A fitted model's guesses for materials that may not exist (not calculations).

compound & symmetry & theory & remark & transport spin polarization P$_{t}$ [%] \\
\hline
La$_{10}$Ni$_{4}$SnGe & Pmc2$_{1}$, #26 & ML-r2SCAN & - & 0 \\
TiNi$_{3}$Pt$_{4}$ & I4/mmm, #139 & ML-r2SCAN & - & 18 \\
YTi$_{4}$Fe$_{5}$ & P4/mmm, #123 & ML-r2SCAN & - & 38 \\
V$_{6}$PdSb & Pm$\bar{3}$, #200 & ML-r2SCAN & - & -11 \\
HfScMn$_{9}$Nb$_{4}$Co$_{5}$ & Cm, #8 & ML-r2SCAN & - & 10 \\
CrFe$_{2}$Ni$_{10}$Pd & P4/mmm, #123 & ML-r2SCAN & - & 48 \\
B2CrCu & Fm-3m & ML-r2SCAN & - & -1 \\
TbGaCoRh$_{2}$ & Cm, #8 & ML-r2SCAN & 4f moments left out & 32 \\
Ni$_{12}$Cu$_{3}$Sn & P4/mmm, #123 & ML-r2SCAN & - & 43 \\
Mg12VAl3 & Pmmm & ML-r2SCAN & - & 4 \\
Ba$_{5}$Ru$_{2}$Te$_{2}$ & Cmce, #64 & ML-r2SCAN+rVV10 & - & 0 \\
Ti$_{10}$ZnCr & Pmm2, #25 & ML-r2SCAN & - & 4 \\
Ir$_{3}$Co$_{8}$Al$_{5}$ & Pm$\bar{3}$m, #221 & ML-r2SCAN & - & 52 \\
ZrMnSn$_{2}$Ir$_{2}$Al$_{2}$ & P$\bar{4}$m2, #115 & ML-r2SCAN & - & 11 \\
BaLi$_{2}$YCo$_{5}$Pt$_{2}$ & P$\bar{1}$, #2 & ML-r2SCAN & - & 44 \\
Ni$_{2}$Pt$_{3}$Cu & P4/mmm, #123 & ML-r2SCAN & - & 38 \\
Sr$_{8}$Mg$_{8}$Fe$_{4}$NiPt & Cm, #8 & ML-r2SCAN+rVV10 & - & 26 \\
La20Hf2Cu3Sn15 & Pmm2 & ML-r2SCAN & - & 7 \\
Y$_{2}$Cr$_{2}$InSi & P4mm, #99 & ML-r2SCAN & - & 2 \\
VSc$_{3}$Ga & P2$_{1}$/m, #11 & ML-r2SCAN & - & 3 \\
NiIrCuAu & P4mm & ML-r2SCAN & - & 28 \\
Ir$_{2}$Pt$_{3}$Cu & P4/mmm, #123 & ML-r2SCAN & - & 3 \\
Mn$_{3}$Pt$_{4}$Ir & P4/mmm, #123 & ML-r2SCAN & - & 16 \\
MnSi$_{2}$Ti$_{2}$S$_{6}$ & C2/m, #12 & ML-r2SCAN & - & -26 \\
Cs2Ag2VTe4 & C222 & ML-r2SCAN+rVV10 & - & 97 \\
Fr$_{3}$Ru$_{2}$O$_{8}$ & R$\bar{3}$m, #166 & ML-r2SCAN & - & 100 \\
CoPd$_{2}$ & Pnma, #62 & ML-r2SCAN & - & 57 \\
CrGe2Ir & P4/mmm & ML-r2SCAN & - & -4 \\
Ta$_{2}$W$_{3}$Mo & Cmmm, #65 & ML-r2SCAN & - & -4 \\
V$_{2}$Rh$_{3}$Al$_{4}$ & C2/m, #12 & ML-r2SCAN & - & -7 \\
ZrTa$_{3}$Al$_{9}$Ir$_{2}$Ru$_{4}$ & Pm, #6 & ML-r2SCAN & - & 2 \\
Ni$_{4}$Pd$_{4}$Ag & I4/mmm, #139 & ML-r2SCAN & - & 53 \\